Estimates, from a fitted model

compound | ML-estimated band gap E_g [eV]
Ba2La2NiS2O12, 4.4
As2O7Zr (No. 14), 5.1
CaTe0.99Se0.01, 3.8
Zn0.8Ge0.2O, 3.5
RbF0.1Cl0.9, 8.2
Ge0.71Sn0.29Bi2S4, 1.0
Sr2SmPO6, 5.7
Zn0.97Mn0.03S, 3.6
RbEuTe2, 1.2
YPSe2O8, 5.3
HoAl3C3, 1.2
MoS1.92Se0.08, 1.8
ClO3, 6.6
TlSb2S4Cl, 1.9
Cs3SiTe3, 2.4
GaB12O5, 3.1
CoAs0.4B0.6S, 0.53
Nd(AlS2)3, 2.8
BaInKS3, 3.3
Ce4Te3O4 (No. 12), 1.3
Te4Pb3O11, 3.5
Ti(WO4)2, 3.4
Zr0.27Ti0.73S3, 1.2
Li0.9K0.1FeSi2O6, 2.8
Sr8Al10B12O41, 5.9
CuTiSe2 (No. 166), 0.53
Cs3PrMo3O12, 3.7
Ca2VSbO6 (No. 14), 2.2
PSI, 2.3
KAl0.06B2.94Te10P2, 1.4
KSr0.8Eu0.2CO3F, 4.2
Sr3SbSe4Br, 2.0